Rough figures, taken from calculations and perturbed at random

crystal  space group  case  functional  remark  result
monoclinic hafnium oxide  P2₁/c  vacancy-Zr pair (VO–ZrHf)  approximate DFT-HSE06  -  double donor level (2+/+) above E_v 4.23 eV
4H-SiC  P63mc  F on C's site next to vanadium (V, which isn't a vacancy) on Si's site  approximate DFT-HSE06  -  acceptor level (0/-) above E_v 2.31 eV
θ-alumina  -  vacancy-Mg pair (VAl–MgAl)  approximate DFT-HSE06  the host may rearrange around Mg_Al–v_Al(+1); Mg_Al–v_Al can rearrange into a lower defect  transition level (+/-) above E_v 0.92 eV